Approximate values: calculated results with some random noise added.

If approximate r²SCAN is used for vanadium migration by the vacancy mechanism in Nb (Im-3m, bcc, on Nb's site, paired with a vacancy of Nb), the resulting activation energy of diffusion is 3.60 eV.
The approximate HSE06 number for the migration barrier (in all three dimensions) of vacancy-mediated Zn diffusion on the Ga sublattice in GaP (F4̄3m, cubic, zinc-blende, q=-4) (remark: The guest and the vacancy have formal charges of one sign, so they may repel, and be kept together only by the definition) is about 2.25 eV.
The work of separation for NdPt₂(111)/La₂SiO₅(010) (remark: this method failed a lab check: work of separation), according to approximate r²SCAN+rVV10, is 1.97 J/m².
We consider iron substituted for aluminum or indium at the interface between In₀.₅Al₀.₅As and the InP(001) substrate (sheet concentration of 1.43×10¹⁴ atoms/cm²), for which the approximate HSE06 segregation energy (from the interior of In0.5Al0.5As) is -0.1 eV.
The approximate HSE06 result for the transition level above valence band (+2/+1) of the Ga–Ga complex (Ga_As–Ga_As) in zinc-blende AsGa (F4̄3m, cubic) is 0.0 eV.
Next is Ga₀.₁₂₅In₀.₈₇₅As/InP₀.₃₁₂₅As₀.₆₈₇₅, pseudomorphic on InAs(001), where approximate HSE06 + SOC puts the electron barrier from the first layer into the second at about -0.04 eV.
Question: For B in place of Al or Ga at the interface of Al0.25Ga0.75N on GaN(0001) (2.85×10¹⁴ per cm²), what is the shift of the band offsets (Al0.25Ga0.75N less GaN) in approximate HSE06? Answer: -0.02 eV.
In this work, the migration barrier (in all three dimensions) for La diffusing interstitially in BN (F4̄3m, cubic, zinc-blende, q=+3) (remark: In r2SCAN a form with the displaced host atom further from the guest, or the host further rearranged, lies up to 1.0 eV below the lowest compact form) at the approximate HSE06 level is 3.62 eV.
Approximate r²SCAN | indium substituted for aluminum or gallium at the interface between Al₀.₂₅Ga₀.₇₅As and the GaAs(001) substrate (sheet concentration of 0.78×10¹⁴ atoms/cm²) | shift of the band offsets (Al0.25Ga0.75As less GaAs) | about 0.02 eV
The entry for an interfacial Ga_Ge or Ga_Si defect in the Si₀.₅Ge₀.₅/Si(001) heterostructure (sheet concentration of 1.69×10¹⁴ atoms/cm²) (remark: the alloy is an ordered stand-in) records the approximate r²SCAN energy relative to the main interface site (in place of Si, in the interior of Si0.5Ge0.5) as -0.03 eV.
The short answer is that the approximate r²SCAN+rVV10 with HSE06 band edges conduction offset (film less substrate) for Cm AlGa3N4(010) [wurtzite (11-20)] on P4mm BaTiO3(110) is 2.18 eV.
What does approximate PBE0 give for the transition level above valence band (+1/0) of the Al–Li complex (Al_Zn–Li_Zn) in GaInO₄Zn (P2/m, monoclinic, chemically ordered alloy)? about 0.98 eV.
If you need the unrelaxed work of separation for ML α-In₂Se₃ (octahedral In down) in contact with Ir(111) (remark: the sheet didn't stay whole), approximate r²SCAN+rVV10 gives 1.88 J/m².
